Surrogate-model predictions

With estimated r²SCAN+rVV10, we obtain for orthorhombic Cu$_{3}$Sn(001) covered by body-centered cubic Ta(110) a work of separation of 3.28 J/m^2. Calculations on monoclinic Bi$_{2}$Se$_{3}$O$_{10}$(100) covered by Cu3Au-type NbIr$_{3}$(100) with estimated r²SCAN+rVV10 (remark: this method failed a lab check: work of separation) yield a work of separation of 3.06 J/m^2. With estimated r²SCAN+rVV10, we obtain for the Sb(0001)/HfSiO$_{4}$(101) interface (remark: this method failed a lab check: a work of adhesion's change between two substrates) a work of separation of 0.45 J/m^2. Calculations on orthorhombic Cr$_{3}$C$_{2}$(101) covered by cubic Fe(110) with estimated r²SCAN+rVV10 yield a work of separation of 5.11 J/m^2. Calculations on I4/mcm Cr5B3(001) on Ibam SiS2(010) with estimated r²SCAN+rVV10 (remark: this method failed a lab check: work of separation) yield a work of separation of 3.14 J/m^2. With estimated r²SCAN+rVV10, we obtain for tetragonal Ba$_{2}$ZrO$_{4}$(110) covered by monoclinic Bi$_{2}$O$_{3}$(10-1) a work of separation of 0.53 J/m^2. With estimated r²SCAN+rVV10, we obtain for I4/mmm La2BiO2(103) on F-43m AgI(110) (remark: this method failed a lab check: work of separation) a work of separation of 0.63 J/m^2. With estimated r²SCAN+rVV10, we obtain for tetragonal FeNi(101) covered by rhombohedral Ti$_{2}$O$_{3}$(0001) a work of separation of 2.31 J/m^2. Calculations on cubic Mg$_{2}$Sn(111) covered by tetragonal MgF$_{2}$(101) with estimated r²SCAN+rVV10 yield a work of separation of 0.56 J/m^2. Calculations on Al(111) on MoN(0001) (δ-MoN structure) with estimated r²SCAN+rVV10 (remark: this method has passed no lab check, and failed one on pairs that react) yield a work of separation of 3.09 J/m^2. With estimated r²SCAN+rVV10, we obtain for tetragonal BaTiO$_{3}$(100) covered by cubic Pd$_{13}$Te$_{3}$(100) (remark: this method failed a lab check: work of separation) a work of separation of 1.33 J/m^2. With estimated r²SCAN+rVV10, we obtain for P63/mmc MnTe(0001) on I4/mmm Ba2HfS4(110) a work of separation of 0.71 J/m^2. Calculations on trigonal HfTe$_{2}$(0001) covered by cubic NiAl(111) with estimated r²SCAN+rVV10 yield a work of separation of 1.46 J/m^2. With estimated r²SCAN+rVV10, we obtain for NaCl-type PaN(100) covered by CrSi2-type NbGe$_{2}$(0001) a work of separation of 2.52 J/m^2. Calculations on hexagonal close-packed Lu(0001) covered by MgCu2-type HfMo$_{2}$(110) with estimated r²SCAN+rVV10 yield a work of separation of 3.63 J/m^2. Calculations on CrB-type NiB(110) covered by orthorhombic Cr$_{3}$C$_{2}$(001) with estimated r²SCAN+rVV10 yield a work of separation of 4.28 J/m^2. With estimated r²SCAN+rVV10, we obtain for cubic Na$_{2}$Se(111) covered by orthorhombic ZrTe$_{5}$(010) (remark: this method failed a lab check: work of separation) a work of separation of 0.23 J/m^2. With estimated r²SCAN+rVV10, we obtain for C54 RuAl$_{2}$(001) covered by cubic PrH$_{2}$(110) (remark: this method failed a lab check: work of separation) a work of separation of 1.78 J/m^2. With estimated r²SCAN+rVV10, we obtain for tetragonal CdAs$_{2}$(100) covered by MgCu2-type YPt$_{2}$(111) (remark: this method failed a lab check: work of separation) a work of separation of 2.37 J/m^2. Calculations on cubic Ge(110) covered by cubic PtAl(110) with estimated r²SCAN+rVV10 (remark: this method failed a lab check: work of separation) yield a work of separation of 2.51 J/m^2. With estimated r²SCAN+rVV10, we obtain for the Pb(001)/S-terminated Ti$_{2}$SC(0001) interface (remark: this method has passed no lab check, and failed one on pairs that react) a work of separation of 0.95 J/m^2. Calculations on the Sb(0001)/baddeleyite-type ZrO$_{2}$(−111) interface with estimated r²SCAN+rVV10 (remark: this method failed a lab check: a work of adhesion's change between two substrates) yield a work of separation of 0.41 J/m^2. With estimated r²SCAN+rVV10, we obtain for P63/mmc Ru(0001) on P63/mmc Pt2Si3(0001) a work of separation of 3.74 J/m^2. With estimated r²SCAN+rVV10, we obtain for Fm-3m Pt(100) on I4/mmm Gd2BiO2(001) a work of separation of 4.2 J/m^2. With estimated r²SCAN+rVV10, we obtain for monoclinic NbTe$_{2}$(20-1) covered by cubic LaPb$_{3}$(100) a work of separation of 1.13 J/m^2. With estimated r²SCAN+rVV10, we obtain for I4/mcm CuAl2(101) on P-3m1 La2O2S(01-11) (remark: this method failed a lab check: work of separation) a work of separation of 1.1 J/m^2. Calculations on orthorhombic Ca$_{3}$VN$_{3}$(001) covered by tetragonal MoB(001) with estimated r²SCAN+rVV10 (remark: this method failed a lab check: work of separation) yield a work of separation of 2.36 J/m^2. Calculations on K2NiF4-type Ba$_{2}$ZrS$_{4}$(001) covered by NaCl-type PaN(100) with estimated r²SCAN+rVV10 (remark: this method failed a lab check: work of separation) yield a work of separation of 1.16 J/m^2. With estimated r²SCAN+rVV10, we obtain for CoAl(110) on YAlO3(010) (orthorhombic perovskite structure) (remark: this method failed a lab check: a work of adhesion's change between two substrates) a work of separation of 1.96 J/m^2. Calculations on Fm-3m Au(111) on P-62m SrP(10-10) with estimated r²SCAN+rVV10 (remark: this method failed a lab check: work of separation) yield a work of separation of 1.75 J/m^2. With estimated r²SCAN+rVV10, we obtain for orthorhombic Sr$_{2}$Nb$_{2}$O$_{7}$(010) covered by orthorhombic perovskite GdGaO$_{3}$(001) a work of separation of 1.6 J/m^2. With estimated r²SCAN+rVV10, we obtain for P21/m MoTe2(001) on Pmn21 Cu2MgSiSe4(110) (remark: this method failed a lab check: work of separation) a work of separation of 0.27 J/m^2.